Compound	Space group	Theory	Remark	top zone-centre optical mode [1/cm]
ZnLaCrTiO$_6$	Pc, #7	ML-r2SCAN	without LO-TO splitting	735
Ca$_3$Cu$_2$O$_5$	Immm, #71	ML-r2SCAN	without LO-TO splitting	615
Na2YAgSn2Pt2	P4mm	ML-r2SCAN	without LO-TO splitting	195
MnVO$_4$	C2/m, #12	ML-r²SCAN+U	without LO-TO splitting	945
Ba6CaMgI2F14	P-6	ML-r2SCAN	without LO-TO splitting	439
NiTcGe$_2$	Cmcm, #63	ML-r2SCAN	without LO-TO splitting	302
YbBi2O4F	P4/mmm	ML-r2SCAN	without LO-TO splitting	549
ZrAlGa$_7$C$_7$	P-3m1, #164	ML-r2SCAN	without LO-TO splitting	765
Sb$_2$CaCl$_5$	P-1, #2	ML-r²SCAN+U	without LO-TO splitting	308
TlSbS	P2$_1$/c, #14	ML-r2SCAN	without LO-TO splitting	286
SnW2O6	C2/c	ML-r²SCANh	without LO-TO splitting	908
NaSmO$_2$	P2$_1$/c, #14	ML-r2SCAN	without LO-TO splitting	529